Machine-learning estimates, not calculations

With surrogate hybrid DFT (HSE06), we obtain for a defect pair of vanadium in an interstitial position and P replacing Si in β-SiC (remark: shallow levels aren't counted) a (2+/+) CTL above the VBM of 1.33 eV.

With ML-estimated HSE06, we obtain for a complex of N in place of one O atom and Nb on the Mg site in MgO (Fm-3m) a Fermi-level-dependent binding energy at the valence band's top of -1.5 eV.

With ML-predicted HSE06, we obtain for substitutional In on the Ti site and Fe at an interstitial site on neighbouring sites in rutile (TiO2) (remark: shallow levels aren't counted) a depth of the +2/+1 level below the CBM of 2.18 eV.

Calculations on a complex of B on the Zr site and an In_Zr substitution in monoclinic ZrO2 with ML-HSE06 yield a neutral binding energy of 1.22 eV.

Calculations on the B_Ga-Ti_Ga complex in wurtzite GaN with ML-estimated HSE06 yield a neutral binding energy of 0.15 eV.

With surrogate HSE06, we obtain for a native O interstitial next to vanadium in an interstitial position in monoclinic HfO$_2$ (remark: shallow levels aren't counted) a (-2/-3) level's depth below the conduction band minimum of 0.37 eV.

With ML-estimated HSE06, we obtain for interstitially diffusing Au in charge state 0 in diamond a rate-limiting migration barrier of 1.21 eV.

With surrogate HSE06, we obtain for a complex of a Cu_In substitution and Sn substituting for In in bixbyite In2O3 (Ia-3) (remark: shallow levels aren't counted) a ε(0/-1) above the valence band maximum of 1.49 eV.

With surrogate HSE06, we obtain for the Be_La-C_La complex in hexagonal La2O3 (P-3m1) (remark: shallow levels aren't counted) a -4/-6 level, VBM-referenced of 4.55 eV.

With ML-predicted HSE06, we obtain for one Te atom in place of a host As atom next to the Li interstitial in zinc-blende GaAs an energy released by the reaction Te_As(+1) + Li_i(+1) → Te_As–Li_i(+2) of -0.34 eV.

Calculations on the 0 state of Mo in interstitial configuration in GaP (F-43m) (zinc-blende) with ML-predicted r2SCAN yield a migration barrier of 1.15 eV.

With ML-estimated HSE06, we obtain for Ba on the Be site paired with Zr substituting for Be in wurtzite BeO (P63mc) (remark: shallow levels aren't counted) a -2/-3 transition level relative to the CBM (downward) of 0.54 eV.